Read every value below as a machine-learned estimate of what the stated method would give, not as a calculation or measurement. Some random noise has been added.

The ML-HSE06 hybrid DFT result for the association energy (neutral defects, > 0 is attractive) of a Ba–vacancy defect pair (Ba_Zr–V_O) in zircon-type ZrSiO4 is 7.4 eV.
The ML-HSE06 hybrid DFT data give the binding energy (positive if they attract) (between neutral defects) for a rhenium substitutional on gallium paired with an antimony substitutional on gallium in beta-Ga2O3 as -0.6 eV.
The ML-HSE06 hybrid DFT functional places the binding energy (energy released when two neutral defects form a neutral pair) for ML MoTe2 containing the Cu_Te substitutional defect and the oxygen-on-Mo substitution as nearest neighbours at 1.31 eV.
The binding energy (neutral pair from neutral constituents, positive if bound) for Zr on Ge's site next to interstitial Ag in alpha-quartz GeO2 (P3121), according to ML-HSE06 hybrid DFT, is 0.9 eV.
Question: For a Sb–Ru defect pair (Sb_Sc–Ruᵢ) in cubic scandium oxide, what is the complex binding energy (> 0 is attractive) for neutral defects in ML-HSE06 hybrid DFT? Answer: 1.0 eV.
The ML-HSE06 hybrid DFT result for the Eb for neutral defects (> 0 is attractive) of Sb on As's site next to interstitial C in CuAu-I ordered InGaAs2 (P-4m2, an ordered alloy) is 0.7 eV.
The table lists the ML-HSE06 hybrid DFT binding energy Eb for neutral pair from neutral constituents (> 0 is attractive) for Sr on Sn's site next to interstitial Ru in alpha-SnO (P4/nmm) as 0.50 eV.
For the B_i–W_Ga center in zinc-blende gallium arsenide (F-43m), the E_bind (neutral pair from neutral constituents, positive means attraction) expected from ML-HSE06 hybrid DFT is 1.9 eV.
For a system consisting of nitrogen at the phosphorus position next to an interstitial palladium atom in zinc-blende gallium phosphide (F-43m, no. 216), the ML-HSE06 hybrid DFT association energy (neutral pair from neutral constituents, isolated defects minus complex) is 0.4 eV.
For B on Ti's site next to In on Sr's site in tetragonal SrTiO3 (I4/mcm), ML-HSE06 hybrid DFT gives the binding energy for neutral pair from neutral constituents (positive means attraction) as about 3.2 eV.
Checked the ML-HSE06 hybrid DFT association energy (positive if bound) for neutral pair from neutral constituents for the complex formed by magnesium at the tungsten position and phosphorus at the tungsten position in 2H-tungsten diselenide (P6₃/mmc) and got 0.9 eV.
We report the ML-HSE06 hybrid DFT binding energy (positive if they attract) (between neutral defects) for N on O's site next to W on Sn's site in rutile SnO2 (P42/mnm) as 1.45 eV.
The predicted complex binding energy for neutral defects (positive means attraction) for Na on Ga's site next to Te on O's site in β-Ga2O3 (C2/m), using ML-HSE06 hybrid DFT, is 2.5 eV.
What does ML-HSE06 hybrid DFT give for the binding energy (positive if they attract) (between neutral defects) of a vacancy on the Hf sublattice neighboring a Ni interstitial in monoclinic HfO2? about 7.3 eV.
For interstitial Ta next to interstitial Ta in bixbyite In2O3 (Ia-3), the E_b (energy released on pairing) for neutral pair from neutral constituents at the ML-HSE06 hybrid DFT level of theory is 0.6 eV.
